# Approximate values from a learned model for possibly hypothetical materials (not first-principles results)

PbHf0.25Sn0.75O3/K0.5Na0.5NbO3 on GdScO3(001) by an ML model of a dielectric-dependent hybrid + spin-orbit coupling (remark: this method failed a lab check) -> VBO (first layer relative to the second layer) 0.54 eV
CaAsS [P-1] by ML-G0W0 with spin-orbit coupling -> predicted band gap 1.25 eV
amorphous Si76Al12La12 oxide by ML-DFT-HSE06 (remark: a learned potential made the glass) -> predicted bandgap energy with band tails included 5.79 eV
Ag3BiS3 [R3c, no. 161], neutral Ag vacancy, silver chemical potential at its upper limit by ML-r2SCAN+rVV10 -> E_form 0.45 eV
DyBi2O4I [P4/mmm, no. 123], Mg on the Bi site, in the growth limit that most favours this defect by ML-r2SCAN with HSE06 band edges (remark: further charges may be stable) -> defect formation enthalpy with the Fermi energy at midgap 1.41 eV
Hf3Pt4Si4 [Immm, no. 71], (001) face by ML-DFT-r2SCAN -> ΔE_OOH* (r2SCAN) 2.07 eV
MnCo [Pm-3m], (110) surface by ML-DFT-r2SCAN -> r²SCAN ΔE_ads(H) -0.87 eV
Ca2Ga2CuO6 [C2/m, no. 12] by ML-DFT-HSE06 -> predicted band gap 3.69 eV